However they are worded, all statements below give machine-learned estimates of the named method's results, not calculations or measurements. Some random noise has been added.

Result for the Pt_Ge–Br_Si pair in zinc-blende Si0.5Ge0.5 (F-43m, #216, ordered alloy phase), estimated DFT-HSE06 level, Eb (neutral defects, positive means attraction): 1.9 eV.
In estimated DFT-r2SCAN, the solute segregation energy (energy with the dopant at its preferred interface site less that with it in the semiconductor) associated with an extra iron atom between lattice sites at the SiGe(110) face beneath a layer of Cd (remark: an idealized interface) is -1.4 eV.
In this work, the relaxed film-substrate work of separation for an overlayer of Au(111) on TiN(001) with 5.6e14 chlorine atoms per square centimetre at the buried interface (remark: this method has passed no lab check, and failed one on pairs that react) at the estimated r²SCAN+rVV10 level is 0.49 J m-2.
The table lists the estimated DFT-HSE06 binding energy (positive if they attract) (between neutral defects) for interstitial Nb next to interstitial Pd in zinc-blende SiGe (F-43m, an ordered alloy) as 1.0 eV.
With estimated DFT-r2SCAN, the segregation energy per dopant atom for Cu3Se2 on Si(110) with zinc at an interstitial site at the interface (remark: an idealized interface) is -2.8 eV.
Entry for the Sr/Si(110) heterointerface hosting one iron atom in an interstitial position (remark: an idealized interface): estimated DFT-r2SCAN dopant segregation energy (positive if the dopant prefers the semiconductor interior to every interface site) = -1.55 eV.
[estimated DFT-r2SCAN] The bulk-to-interface transfer energy (dopant energy at the best interface site minus that in the semiconductor) for the N_i defect at an interface site in the ScIr/Si(110) stack (remark: an idealized interface) is about -1.32 eV.
With exchange and correlation described by estimated DFT-HSE06, the binding energy (positive means attraction) for neutral pair from neutral constituents for an interstitial F atom paired with substitutional vanadium in α-Ge is 2.15 eV.
The relaxed work of separation for Cu(001) on Sr-terminated SrMoO3(001) with phosphorus at a coverage of 0.62 ML where the two meet (remark: not checked against measurements), according to estimated DFT-r2SCAN, is 1.3 J m-2.
The short answer is that the estimated DFT-r2SCAN segregation energy (negative when the best interface site is more stable than a site inside the semiconductor) for Cr3Si on Si(001) with a single bismuth atom replacing Si at the interface (remark: an idealized interface) is -1.14 eV.
Entry for interstitial Li next to interstitial N in zinc-blende SiGe (F-43m, an ordered alloy): estimated DFT-HSE06 pair binding energy (neutral defects, energy released on pairing) = 1.2 eV.
